Surrogate-model predictions

Compound, Symmetry, Case, Method, Remark, Result
bixbyite In2O3, -, Be_In substitution beside a Be_In substitution, estimated HSE06, -, binding energy with pair and constituents neutral 0.96 eV
BN, P63/mmc, "migration of interstitial Pd, hexagonal, charge +2", ML-estimated r2SCAN, -, hopping barrier for long-range diffusion 0.42 eV
polar orthorhombic HfO2, -, oxygen replacing a hafnium atom beside magnesium substituting for hafnium, ML-estimated HSE06, shallow levels aren't counted, "-7/-8 level, VBM-referenced 6.06 eV"
4H-SiC, P63mc, O substituting for Si in the first coordination shell of one F atom in an interstitial position, ML-estimated HSE06, shallow levels aren't counted, "0/-1 level, VBM-referenced 2.19 eV"
alpha-Al2O3, -, complex of the O-on-Al substitution and the As-on-O substitution at nearest-neighbour separation, surrogate HSE06, shallow levels aren't counted, energy of the +4/+3 transition above the valence band top 1.29 eV
wurtzite GaN, P63mc, interstitial Be paired with substitutional Hf on the Ga site at nearest-neighbour distance, ML-predicted HSE06, -, neutral complex dissociation energy -0.18 eV
wurtzite AlN, -, first-neighbour pair formed by a single La atom replacing Al and Cd occupying one Al site, estimated HSE06, shallow levels aren't counted, (0/-1) level measured from the valence band maximum 1.24 eV
ZrO2, -, "Ge atom at an interstitial site in the -2 charge state, tetragonal", ML-r2SCAN, -, migration barrier 1.26 eV
α-quartz SiO2, P3221, nearest-neighbor pair of a Sc atom occupying a Si site and a Ga_Si substitution, ML-predicted HSE06, shallow levels aren't counted, ε(+1/0) above the valence band maximum 0.53 eV
2H-WS2, P63/mmc, Mo at a site normally held by W immediately neighbouring substitutional In on the W site, estimated HSE06, -, binding energy (positive if they attract) (In_W(-1) + Mo_W(0) → In_W–Mo_W(-1)) -0.15 eV
La2O3, -, "vacancy-mediated P_O (V_O partner) [+1], hexagonal", ML-predicted HSE06, -, rate-limiting migration barrier 1.4 eV
beta-Ga2O3, C2/m, interstitial N atom adjacent to one Si atom in place of a host Ga atom, ML-estimated HSE06, shallow levels aren't counted, charge transition level (+1/0) below the conduction band minimum 1.91 eV